Sn2Si2TiS6 in P6_3/mmc; ML-r2SCAN; predicted Eg: 0.00 eV
NiAu2InO6 in C2/c; ML-r2SCAN+U; predicted Eg: 0.72 eV
MgIn4RuF8 in Ama2; ML-r2SCAN; predicted Eg: 1.16 eV
C8H18Cu3N12O6Mo2 in P-1; ML-r2SCAN+rVV10; predicted Eg: 1.09 eV
H3O2 in C2/c; ML-r2SCAN+rVV10; predicted Eg: 5.23 eV
Zn(H2AsO2)2 in C2/c; ML-r2SCAN+rVV10; predicted Eg: 4.66 eV
C7H16F3NO3S in P-1; ML-r2SCAN+rVV10; predicted Eg: 6.18 eV
CuInGeP3 in P2; ML-r2SCAN+rVV10; predicted Eg: 0.00 eV
HfReV2Ge2 in P4mm; ML-r2SCAN; predicted Eg: 0.00 eV
Ca2C2S in C2/c; ML-r2SCAN; predicted Eg: 2.02 eV
WRe4OsC3 in Cmc2_1; ML-r2SCAN; predicted Eg: 0.00 eV
CaY2CZn in P4/mmm; ML-r2SCAN; predicted Eg: 0.00 eV